Surrogate-model predictions for known or invented materials (not first-principles results)

Zn$_{23}$Zr$_{9}$Y$_{6}$AsP$_{6}$ in P1, triclinic | ML-DFT-r2SCAN | elastic stiffness constant C$_{12}$ 73 GPa
Zn2SnF6 in Pmm2 | ML-r2SCAN+U | elastic stiffness constant C$_{12}$ 47 GPa